Surrogate-model predictions

Bi_Ni with a neighbouring V_Ni in orthorhombic NiSi was studied in ML-predicted r2SCAN, where its kinetic barrier to long-range diffusion equals 2.59 eV.

Within ML-estimated r2SCAN, the -3 state of interstitial N atoms in In2O3 (bixbyite) is found to have a migration barrier of 2.15 eV.

Within surrogate HSE06, P interstitial carrying total charge +3 in α-quartz SiO2 is found to have a migration barrier of 1.21 eV.

Within surrogate DFT (r2SCAN), vanadium interstitial migration in β-Ga2O3 (charge state +2) is found to have a migration barrier of 0.95 eV.

Within ML-predicted r2SCAN, Mo_Cd with a neighbouring V_Cd in the +2 charge state in CdTe (zinc-blende) is found to have a diffusion barrier of 1.73 eV.

Interstitial W diffusion in C (space group Fd-3m) (diamond-cubic, charge +1) was studied in ML-predicted r2SCAN, where its migration barrier equals 3.21 eV.

I_O bound to a nearest-neighbour O vacancy in the +3 charge state in SnO (space group P4/nmm) (tetragonal) was studied in ML-predicted r2SCAN, where its kinetic barrier to long-range diffusion equals 1.79 eV.

Within estimated r2SCAN, Sb_Si with a neighbouring V_Si in C54 TiSi2 is found to have a diffusion barrier of 1.09 eV.

Within surrogate r2SCAN, Pd interstitial with charge +1 in BeO (wurtzite) is found to have an energy barrier for diffusion (excluding formation) of 1.04 eV.

The +1 state of interstitial Mn atoms in HfO2 (space group Pca21) (polar orthorhombic) was studied in ML-predicted r2SCAN, where its energy barrier for diffusion (excluding formation) equals 2.35 eV.

Within ML-predicted r2SCAN, interstitial Al atoms, q = +3 in SrTiO3 (space group I4/mcm) (tetragonal) is found to have a kinetic barrier to long-range diffusion of 0.81 eV.

Interstitial As with charge +5 in GeO2 (space group P42/mnm) (rutile) was studied in surrogate HSE06, where its migration energy equals 1.18 eV.